Output of a DFT surrogate for possibly hypothetical materials.

We ran ML-r²SCAN on MgAl₄NiSn₂O₁₂ (space group P1) (evaluated at temperature T = 300 K) and found that its lattice thermal conductivity κ_l in the absence of isotopic disorder is 14 W/mK.